Compound; Symmetry; Case; Theory; Remark; Result
ScMn₃C₂; Amm2, no. 38; -; ML-r2SCAN; -; formation energy -0.19 eV per atom
ErCoIn₅(0 0 1) slab; P4/mmm, no. 123; -; ML-r2SCAN; -; work function 4.00 eV
β-Ga₁.₅In₀.₅O₃/β-Al₀.₂₅In₀.₂₅Ga₁.₅O₃ (substrate: β-Ga₂O₃(010)); -; -; an ML model of a dielectric-dependent hybrid + SOC; this method failed a lab check; hole barrier from the first layer into the second 0.03 eV
a-Al₂O₃ covered by Ru₃Al, with 7 interfacial O atoms per nm²; -; -; ML-r2SCAN; "a learned potential made the glass; this method failed a lab check"; effective work function 5.22 eV
a-SiO₂/a-HfO₂ interface with Ga–P oxide interlayer (cation ratio 50:50); -; -; ML-r2SCAN; "a learned potential made the glass; this method failed a lab check; the HfO2 is largely crystalline"; threshold shift -0.156 V
Ba₂ErYO₆; C2/m, no. 12; Rh replacing Y; an ML model of the study of a defect (r2SCAN, against HSE06's band edges); further charges may be stable; defect's formation energy in mid-gap, under the growth that favours it 0.82 eV
La₈In₂Sn; Immm, no. 71; -; ML-r2SCAN; -; plasma frequency 2.35 eV
Al₀.₃₁₂₅In₀.₆₈₇₅As/ZnTe (substrate: GaAs(001)); -; -; ML-HSE06 + SOC; this method failed a lab check; electron barrier from the first layer into the second 0.78 eV
TbNbO₄; P2₁/c, no. 14; V_{O} migration, ion charge: -2, path: the easiest; ML-r2SCAN on a learned potential's paths; -; migration barrier 0.55 eV
Li₂TaTi₂NbO₁₀; P-1, no. 2; -; ML-r2SCAN; -; formation energy -3.01 eV per atom
AgLiZnSiSe₄; I-4, no. 82; Ba replacing Ag; ML-HSE06; further charges may be stable; transition level above valence band (+1/0) 2.48 eV
Re₂Pd₃; R-3m, no. 166; -; ML-r2SCAN; -; bulk modulus 257 GPa